Estimates for ideal, clean interfaces

| Crystal | Functional | Remark | Work of separation W_sep [J m-2] |
|---|---|---|---|
| NaCl-type neodymium antimonide (100) on top of hexagonal tungsten mononitride (10-10) | estimated r2SCAN+rVV10 | - | 1.37 |
| P4/nmm InBi(102) on Fm-3m ZrO2(110) | estimated r2SCAN+rVV10 | this method failed a lab check: work of separation | 0.62 |
| I41/amd WB(001) on F-43m AlP(110) | estimated r2SCAN+rVV10 | this method failed a lab check: work of separation | 1.78 |
| C40 niobium digermanide (10-10) on top of rhombohedral silver indium oxide (01-12) | estimated r2SCAN+rVV10 | this method failed a lab check: work of separation | 1.94 |
| FeB-type zirconium monogermanide (010) on top of monoclinic tantalum diantimonide (20-1) | estimated r2SCAN+rVV10 | - | 1.85 |
| NaTl-type LiGa(110) on top of cubic trivanadium silicide (100) | estimated r2SCAN+rVV10 | - | 2.55 |
| monoclinic CuAl(001) on top of fcc palladium(100) | estimated r2SCAN+rVV10 | - | 5.24 |
| oP₁₀-CrB₄(101) on top of MoSi2-type TaNi₂(110) | estimated r2SCAN+rVV10 | - | 4.61 |